{"compound": "amorphous B0.8Zr0.2O1.24N0.24", "method": "ML-r2SCAN+rVV10", "remark": "a learned potential made the glass", "Young's modulus [GPa]": 67}
{"compound": "V3Sb–Si(001) interface, with interfacial O", "method": "ML-DFT-r2SCAN", "γ_int [J/m²]": 0.04}